Task: estimate the ML-r2SCAN + spin-orbit coupling result for CdC10P2H8Br2 (P2/m).
Answer: VB spin splitting 0.00 meV

Task: estimate the ML-r2SCAN+rVV10 result for C4H9B5Sc2O15 (Cc).
Answer: Pugh's ratio B/G 1.86

Q: What does ML-r2SCAN meta-GGA give for Al6Co14Ir7Pt35Rh (I4/mcm)?
A: The imaginary dielectric function ε_2 (interband only) at 0.75 eV is 76.

Q: What does ML-r2SCAN meta-GGA give for Pr5Ge3O (P63/mcm)?
A: The g(E_F) is 0.486 per eV per atom.

Task: estimate the ML-r2SCAN+rVV10 result for a LaCu2 (0001)/BaSe (100) junction.
Answer: shortest interatomic distance across the interface 2.60 Å

Task: estimate the ML-r2SCAN meta-GGA result for YNb2Cu9 (P4/mmm).
Answer: transverse sound velocity 2.31 km s⁻¹

Task: estimate the ML-r2SCAN meta-GGA result for Y2PdAu (P4/mmm).
Answer: B 95 GPa

Task: estimate the ML-r2SCAN meta-GGA result for RbAu(SeO4)2 (P-1).
Answer: electron polaron coupling constant α 8.3

Q: What does ML-r2SCANh give for a neutral Se monovacancy in MgZnSe2 (P-4m2)?
A: The net moment change per monovacancy (ΔM_vac) is 0.001 Bohr magnetons.

Q: What does ML-r2SCAN meta-GGA give for the (201) facet of BaMgO2 (Cmcm) (from the bulk band edges)?
A: The electron affinity is 0.29 eV.

Q: What does ML-r2SCAN + spin-orbit coupling give for CaAg2Nb4O12 (P4/nbm)?
A: The CB spin-splitting coefficient α is 0.0000 eV Å.

Q: What does ML-r2SCAN+rVV10 give for Zn (0001) deposited on YSi (111) (CrB type) (remark: this method failed a lab check)?
A: The wetting angle is 0 deg.

Q: What does ML-r2SCAN meta-GGA give for Ca2AlRhO6 (P2_1/c)?
A: The Pugh's ratio B/G is 2.02.

Task: estimate the ML-r2SCAN shifted to the HSE06 gap result for Sc6SO12 (R-3).
Answer: refractive index n (λ = 589 nm) 2.05

Task: estimate the ML-r2SCAN meta-GGA result for AcCO (C2/m).
Answer: cell volume per atom 18.7 Å³ per atom

Task: estimate the ML-r2SCAN meta-GGA result for MgP3 (Im-3).
Answer: ν 0.236

Q: What does ML-r2SCAN+U give for LiGaF6 (R-3)?
A: The predicted volume deformation potential of the band gap a_V is -0.13 eV.

Q: What does ML-r2SCAN+rVV10 give for WMo7Te16 (Pmn2_1)?
A: The site magnetic moment (max.) is 0.55 Bohr magnetons.

Task: estimate the ML-r2SCAN meta-GGA result for Sr2Si (Pnma) (temperature: 300 K).
Answer: C_V 1.20 MJ/(m³ K)

Q: What does ML-r2SCAN meta-GGA give for YZnRuGa (F-43m)?
A: The elastic stiffness constant C44 is 41.5 GPa.

Task: estimate the ML-r2SCAN meta-GGA result for HfTaO4 (I4_1md).
Answer: vibrational Helmholtz energy A_vib at 200 K 50.6 meV atom⁻¹

Task: estimate the ML-r2SCAN+rVV10, against HSE06's band edges result for a Fe interstitial in LiInAl4S8 (F-43m).
Answer: energy separation between the deepest defect level and the nearest band edge 1.10 eV

Task: estimate the ML-r2SCAN meta-GGA result for Mg7MnBi2Sb2 (R3m).
Answer: energy of formation including the spin-orbit interaction -0.30 eV/atom

Task: estimate the ML-r2SCAN meta-GGA result for W3SiN6 (Cm).
Answer: net spin moment 0.000 μB per atom